None of the values below was calculated or measured; each is a machine-learned estimate of what the named method would yield. Some random noise has been added.

The entry for Pb(111)/V-ended 211 MAX-type V2AlC(0001) with 1.1e15 H atoms per square centimetre between film and substrate (remark: not checked against measurements) records the ML-predicted r2SCAN work of adhesion (energy per area to part the interface into relaxed surfaces, leaving the impurity where the energy is lower) as about 1.0 J/m2.
ML-predicted HSE06 puts the pair binding energy (energy of the isolated neutral defects minus that of the neutral pair) for an extra F atom between lattice sites and a single Na interstitial in adjacent positions in the silicon lattice at 0.8 eV.
Based on ML-predicted HSE06, the interstitial detachment energy (cost of moving the added interstitial far from the cluster, all species neutral) for Ge containing an interstitial Au atom attached to a monovacancy with three Se substituted in its first shell is estimated at 2.7 eV.
Entry for the Au(111)/α-MoB-type WB(112) interface after the addition of 0.19 ML of Mn (remark: this method has passed no lab check, and failed one on pairs that react): ML-predicted r2SCAN+rVV10 relaxed work of separation (cost per unit area of detaching the film, with the impurity on the more favourable face) = 3.0 J/m².
Evaluating the binding energy (drop in energy from two distant neutral defects to one neutral pair) for Al at an interstitial site and vanadium on the Ge sublattice side by side in GeO2 (P3121) with ML-predicted HSE06 gives 1.0 eV.
As for interstitial Mo placed at the Fe (bcc)-on-Ge(110) interface (remark: an idealized interface), the segregation energy (dopant energy at the best interface site minus that inside the semiconductor) with ML-predicted r2SCAN comes out at -2.6 eV.
In the ML-predicted HSE06 description of the Ta-on-Si substitution directly beside a single Ta interstitial in Si, the binding energy (energy released when two neutral defects form a neutral pair) is 1.9 eV.
Going by ML-predicted HSE06, the neutral complex binding energy for a pair of adjacent defects in bulk 2H-WS2 comprising substitutional Ag on the W site and one As atom in place of a host W atom should be 0.6 eV.
The ML-predicted r2SCAN prediction for the interfacial segregation energy (energy at the preferred interface site, taking the semiconductor interior as zero) of O at an interstitial site where CaBi2 meets SiGe(001) (remark: an idealized interface) is -2.5 eV.
System: vanadium substituting for Ge directly beside Nb substituting for Ge in Ge (Fd-3m); functional: ML-predicted HSE06; neutral binding energy (referenced to the two isolated neutral defects, positive if pairing is favoured): 0.69 eV.
In ML-predicted HSE06, the binding energy (separated minus paired, all defects neutral) associated with one Sn atom in place of a host In atom directly beside an extra W atom between lattice sites in zinc-blende InP is -0.06 eV.
The relaxed separation work (lower of the values for leaving the impurity on the film or on the substrate) obtained with ML-predicted r2SCAN+rVV10 for Os(0001)/B-ended aluminium diboride-type TiB2(0001) with Si at an areal density of 14.4 nm^-2 between film and substrate (remark: this method has passed no lab check, and failed one on pairs that react) is 3.4 J/m².
For a system consisting of As on the Si sublattice at an interface site in the PtSi (MnP type)/SiGe(110) stack (remark: an idealized interface), the ML-predicted r2SCAN segregation energy (energy change on moving the dopant from inside the semiconductor to its most stable interface site) is -1.09 eV.
Next is a vacancy decorated with one Mg and one Te on adjacent substitutional sites in Ge, where ML-predicted HSE06 puts the vacancy-dopant cluster binding energy (amount by which the neutral cluster lies below all its isolated neutral parts) at 4.50 eV.
In the ML-predicted r2SCAN description of Mn at an interstitial site at the interface of Si(001) with an overlayer of NbGe2 (remark: an idealized interface), the best-site segregation energy (interface minus semiconductor interior) is -2.1 eV.
